Surrogate-model predictions

orthorhombic titanium monosilicide (110)/monoclinic Hf2Te(001) stack | surrogate r²SCAN+rVV10 | interfacial work of separation 1.45 J m-2
Pm-3n Nb3Te(100) on Fm-3m TbN(100) | surrogate r²SCAN+rVV10 (remark: this method failed a lab check: work of separation) | interfacial work of separation 2.52 J m-2
cubic LaRu2(111)/tetragonal K2MgH4(001) stack | surrogate r²SCAN+rVV10 (remark: this method failed a lab check: work of separation) | interfacial work of separation 0.7 J m-2
bcc chromium(100)/α-MoGe2(101) stack | surrogate r²SCAN+rVV10 | interfacial work of separation 3.22 J m-2